At the ML-HSE06+SOC level, a Ge0.1875Si0.8125/In0.375Al0.3125Ga0.3125P heterostructure, pseudomorphic on GaAs(110) (remark: this method failed a lab check) shows an Ec(second layer) - Ec(first layer) of 0.51 eV.